Co(0001)/PtSi(111) (MnP type) interface
functional: ML-r2SCAN+rVV10
remark: this method failed a lab check
interface separation energy: 3.34 J m-2

Bi(0001)/NiGe(111) (MnP type) interface
functional: ML-r2SCAN+rVV10
remark: this method failed a lab check
interface separation energy: 0.88 J m-2